Output of a DFT surrogate for real and hypothetical materials (not first-principles results):

Calculations on amorphous Se-Sb-Ag-Ge (26 at.% Sb, 18 at.% Ag and 12 at.% Ge, balance Se) with ML-r2SCAN+rVV10 (remark: a learned potential made the glass) yield an average bond distance of 2.686 Å. Calculations on amorphous Ge-N-C (32 at.% N and 19 at.% C, balance Ge, density 2.855 g/cm³) with ML-r2SCAN+rVV10 (remark: a learned potential made the glass) yield an average bond distance of 1.931 Å. Calculations on amorphous Zr79Mo21 oxide with ML-r2SCAN+rVV10 (remark: a learned potential made the glass) yield an average bond distance of 2.095 Å. Calculations on amorphous lanthanum strontium hafnium oxide (Sr/(La+Sr+Hf) = 0.18, Hf/(La+Sr+Hf) = 0.16) with ML-r2SCAN+rVV10 (remark: a learned potential made the glass) yield an average bond distance of 2.419 Å. Calculations on amorphous Hf47La44Zr9 oxide with ML-r2SCAN+rVV10 (remark: a learned potential made the glass) yield an average bond distance of 2.290 Å. Calculations on amorphous Si0.456B0.544:H (21 at.% H, density 1.552 g/cm³) with ML-r2SCAN+rVV10 (remark: a learned potential made the glass) yield an average bond distance of 2.004 Å. Calculations on amorphous Se-As-Sb (18 at.% As and 13 at.% Sb, balance Se) with ML-r2SCAN+rVV10 (remark: a learned potential made the glass) yield an average bond distance of 2.494 Å. Calculations on amorphous Ni-Ti (35 at.% Ti, balance Ni) with ML-DFT-r2SCAN (remark: a learned potential made the glass) yield an average bond distance of 2.596 Å. Calculations on amorphous tin germanium indium oxide (Ge/(Sn+Ge+In) = 0.19, In/(Sn+Ge+In) = 0.13) with ML-r2SCAN+rVV10 (remark: a learned potential made the glass) yield an average bond distance of 2.040 Å. Calculations on amorphous In45Al35Mg20 oxide with ML-r2SCAN+rVV10 (remark: a learned potential made the glass) yield an average bond distance of 2.023 Å. Calculations on amorphous tellurium magnesium aluminum oxide (Te0.77Mg0.2Al0.03O1.785) with ML-r2SCAN+rVV10 (remark: a learned potential made the glass) yield an average bond distance of 1.967 Å. With ML-r2SCAN+rVV10, we obtain for amorphous zinc silicon strontium oxide (Si/(Zn+Si+Sr) = 0.25, Sr/(Zn+Si+Sr) = 0.24) (remark: a learned potential made the glass) an average bond distance of 2.112 Å.